Machine-learning estimates, not calculations

1. zinc-blende InP [F-43m], Ag_In-N_P complex: ML-estimated HSE06 (remark: shallow levels aren't counted) transition level above valence band (0/-1) 0.24 eV
2. litharge-type SnO, Mg on Sn's site next to interstitial F: surrogate HSE06 (remark: shallow levels aren't counted) (0/-1) level measured from the valence band maximum 0.11 eV
3. polar orthorhombic HfO2, nearest-neighbor pair of F in place of one O atom and a B atom occupying a Hf site: estimated HSE06 (remark: shallow levels aren't counted) +1/0 charge-state transition energy above the VBM 0.91 eV
4. MgO [Fm-3m], I on O's site next to Nb on Mg's site: estimated HSE06 (remark: shallow levels aren't counted) location of ε(+3/+2) above the valence band edge 3.15 eV
5. hafnon, HfSiO4, Al on Hf's site next to Na on Hf's site: surrogate HSE06 (remark: shallow levels aren't counted) transition level above valence band (+1/0) 0.38 eV
6. zinc-blende ZnS, nearest-neighbor pair of a Ni interstitial and a vacant S site: ML-HSE06 (remark: shallow levels aren't counted) 0/-1 ionization level above the VBM 2.85 eV
7. rutile GeO2, W on Ge's site next to interstitial Cu: ML-estimated HSE06 (remark: shallow levels aren't counted) ε(+3/+2) referenced to the valence band edge 2.19 eV
8. monoclinic ZrO2, substitutional hafnium on the zirconium sublattice next to a nitrogen interstitial: ML-estimated HSE06 (remark: shallow levels aren't counted) +3/+2 level, VBM-referenced 1.07 eV
9. zinc-blende SiC, chlorine substituting for silicon beside beryllium replacing a silicon atom: ML-HSE06 (remark: shallow levels aren't counted) ε(0/-1) above the valence band maximum 1.84 eV
10. SiGe, ordered as zinc blende (the real alloy is random), complex of B on the Ge site and O in place of one Ge atom: surrogate HSE06 (remark: shallow levels aren't counted) +1/0 level relative to the VBM 0.52 eV
11. wurtzite GaN [P63mc], C_Ga-Cl_N pair: surrogate HSE06 (remark: shallow levels aren't counted) transition level above valence band (+3/+1) 2.17 eV
12. θ-Al2O3, F_O-C_i pair: estimated HSE06 (remark: shallow levels aren't counted) +3/+2 level relative to the VBM 1.12 eV
13. InGaZnO4 [P2/m], La on In's site next to Li on Zn's site, an ordered alloy: surrogate HSE06 (remark: shallow levels aren't counted) transition level above valence band (+1/0) 0.28 eV
14. 2H-MoS2 [P63/mmc], Cu on Mo's site next to O on S's site: ML-HSE06 (remark: shallow levels aren't counted) -2/-3 ionization level above the VBM 1.36 eV
15. α-quartz SiO2 [P3221], Zn_Si-F_i complex: surrogate HSE06 (remark: shallow levels aren't counted) -2/-3 charge-state transition energy above the VBM 4.24 eV
16. diamond, Sn substituting for C and substitutional Bi on the C site on neighbouring sites: surrogate HSE06 (remark: shallow levels aren't counted) transition level above valence band (+2/+1) 0.42 eV
17. c-Si, first-neighbour pair formed by the Fe interstitial and Sn substituting for Si: ML-estimated HSE06 (remark: shallow levels aren't counted) transition level above valence band (+1/0) 0.79 eV
18. bulk hexagonal BN, complex of F occupying one N site and the N vacancy at nearest-neighbour separation: ML-HSE06 (remark: shallow levels aren't counted) E(0/-1) − E_VBM 4.16 eV
19. wurtzite AlN, nearest-neighbour pair of P on the N sublattice and the Mn_Al substitutional defect: ML-HSE06 (remark: shallow levels aren't counted) transition level for +2/+1 relative to the VBM 1.01 eV
20. β-Si3N4, Mg substituting for Si adjacent to a single Be atom replacing Si: surrogate HSE06 (remark: shallow levels aren't counted) transition level above valence band (0/-1) 0.86 eV
21. bixbyite In2O3 [Ia-3], complex of S substituting for O and a F_i interstitial: estimated HSE06 (remark: shallow levels aren't counted) thermodynamic +1/-1 level above the valence band 2.07 eV
22. rutile SnO2, Ta_Sn-Fe_i complex: estimated HSE06 (remark: shallow levels aren't counted) +3/+2 ionization level above the VBM 1.58 eV
23. cubic BAs [F-43m], Ba_B-Si_B complex: ML-predicted HSE06 (remark: shallow levels aren't counted) thermodynamic charge transition level (+2/+1) from the valence band 0.27 eV
24. β-Ga2O3, Ti substituting for Ga as a nearest neighbour of Mo occupying one Ga site: surrogate HSE06 (remark: shallow levels aren't counted) position of the +3/+2 level above the VBM 1.69 eV